Machine-learning estimates, not calculations

At the surrogate HSE06 hybrid DFT level, diffusion of interstitial palladium in SnO (tin monoxide) [P4/nmm, no. 129] (tetragonal, q=0) shows a migration barrier of 0.69 eV.
At the estimated HSE06 hybrid DFT level, a complex of a chlorine interstitial and a vanadium interstitial in m-zirconia (remark: shallow levels aren't counted) shows a transition level ε(3+/2+) measured from the VBM of 2.12 eV.